Values estimated by a neural network for materials that may not exist (not simulated directly)

Calculations on Lu₂MnSn₂ (C2/m) with ML-DFT (r2SCAN) yield an interband ε2 (1.5 eV) of 21.

Calculations on a chlorine dopant on an oxygen site in Y₂Ge₂O₇ (C2/m) (at the defect's most favorable μ limit) with ML-r2SCAN with HSE06 band edges (remark: further charges may be stable) yield a formation energy with Fermi level at valence band top (charge 0) of 2.8 eV.

With ML-DFT (r2SCAN), we obtain for Al₆InNi₁₀Sn₁₂ (C2/m) a states at the Fermi level of 0.31 per eV per atom.

With ML-DFT (r2SCAN), we obtain for NiGa₂Te₄ (Fd-3m) a states at Fermi level of 0.30 per eV per atom.

With ML-r2SCAN+U shifted to the HSE06 gap, we obtain for CeFCl2 (P21/m) a birefringence at long wavelengths of 0.05.

Calculations on PbCdI₄ (C2/m) with ML-r2SCAN shifted to the HSE06 gap + SOC yield an onset of direct absorption at 10 per μm of 3.1 eV.

Calculations on Cs₂RbYH₆ (Fm-3m) with ML-hybrid DFT (HSE06) yield an estimated band gap with spin-orbit coupling of 3.9 eV.

Calculations on Zr₄Sc₂Zn₃In₃ (P222₁) with ML-DFT (r2SCAN) yield an interband ε2 (3 eV) of 13.